# Predictions of a model fitted to DFT for real and hypothetical materials (not first-principles results)

compound; space group; system; method; remark; result
monoclinic Ba₂LaFe₃O₈; C2/m; -; ML-r²SCAN; without LO-TO splitting; highest zone-center phonon 739 cm-1
trigonal NaMgAlB₂₆C₆As₂₀; P312; -; ML-HSE06; -; estimated band gap 1.15 eV
monoclinic LiBiGa₂O₅; P2₁/c; -; ML-r2SCAN+U; -; shear modulus 36.7 GPa
tetragonal AgIn₂AsSe₂; I4̄m2; Se on the As site; ML-HSE06; further charges may be stable; transition level above valence band (+1/0) 0.54 eV
rhombohedral InPF₆; R3̄m; -; ML-HSE06; -; electronic permittivity 2.29
In₀.₃₇₅Al₀.₁₈₇₅Ga₀.₄₃₇₅As/GaAsSb (43.75% Sb) heterojunction (substrate: GaSb(001)); -; -; ML-HSE06 with spin–orbit coupling; this method failed a lab check; electron barrier from the first layer into the second 0.11 eV
triclinic SrZnAs₂; P1; -; ML-r²SCAN; -; bulk modulus 51.3 GPa
α-trigermanium tetranitride; -; Al atom occupying a Ge lattice site; ML-r2SCAN with HSE06 band edges; further charges may be stable; transition level above valence band (+1/0) 0.13 eV
CaPd2Mg2; P4/nmm; (001) surface; ML-r²SCAN; -; work function 2.84 eV
Mg2ZnAs2; P3m1; (11-21) surface, from the bulk band edges; ML-r2SCAN+rVV10; -; ionization potential 4.34 eV
triclinic Ba₄ScGa₃O₁₂; P1̄; -; ML-r²SCAN; -; bulk modulus 107 GPa
trigonal Li₁₄Pt₅B₁₀C₁₀; P3m1; -; ML-r²SCAN; -; shear modulus 100 GPa
MnBeZn4S6; Imm2; -; ML-r2SCAN+rVV10; -; formation energy -1.00 eV/atom
CuSe₂ deposited on GaN(101̄0); -; -; ML-r²SCAN; -; interface energy 1.29 J/m²
K2CdCr2O8·2H2O; P-1; (110) surface, from the bulk band edges; ML-r²SCAN; -; ionization potential 7.08 eV
orthorhombic NaGa₃S₅; Pbam; -; ML-r²SCAN; -; electron effective mass 0.38 m_e
a-Si₀.₄₈B₀.₄P₀.₁₂O₁.₈₆; -; -; ML-r2SCAN+rVV10; a learned potential made the glass; formation energy -2.71 eV/atom
Os(0001) on BaF2(110) (fluorite structure); -; -; ML-r2SCAN+rVV10; this method failed a lab check; work of separation 0.46 J/m²
monoclinic Cu₂MgSiSeS₃; Cm; Li atom occupying a Mg lattice site; ML-DD-RSH-CAM; further charges may be stable; transition level above valence band (0/-1) 0.43 eV
As2P4Pd9Se16S8; P-3m1; (0001) surface; ML-r2SCAN+rVV10; -; ionization potential 6.10 eV
a-Ga₀.₂₂Te₀.₂₃Se₀.₅₅; -; -; ML-r2SCAN+rVV10; a learned potential made the glass; density 4.90 g/cm³
RuGa₂(001) contacted by HfIr₃(111), coincidence cell 2; -; -; ML-r2SCAN+rVV10 with HSE06 band edges; this method failed a lab check; electron barrier 0.81 eV
orthorhombic Mg₇CdHg₅Te₁₃; Pmmm; -; ML-r²SCAN; -; shear modulus 13.3 GPa
monoclinic Ti₃MgN; P2₁/m; -; ML-r²SCAN; -; plasma frequency 2.11 eV
SrSi deposited on AlN(0001); -; -; ML-r2SCAN with HSE06 band edges; this method failed a lab check; electron barrier 1.55 eV
cubic Dy₂MgV₁₈Te₄Se₁₆; Fd3̄m; -; ML-r²SCAN; -; electron effective mass 2.8 m_e
KCl(110)/BaI₂(101) interface; -; -; ML-r2SCAN+rVV10 with HSE06 band edges; -; valence offset (film less substrate) -1.73 eV
zinc telluride (ZnTe); -; Zr atom occupying a Zn lattice site, in the growth limit that most favours this defect; ML-r2SCAN+rVV10 with HSE06 band edges; further charges may be stable; formation energy with Fermi level in mid gap 2.14 eV
rhombohedral AgRhSe₂(112̄0) surface; R3̄m; -; ML-r2SCAN+rVV10; -; ionization potential 5.32 eV
rhombohedral SrAu₈Bi₃(0001) surface; R3m; -; ML-r²SCAN; -; surface energy 0.73 J/m2
MgRuPtGa; Pmmm; (103) surface; ML-r²SCAN; -; work function 4.41 eV
orthorhombic Ba₃TaSb₃O; Pnma; -; ML-r2SCAN+rVV10; -; formation energy -1.49 eV/atom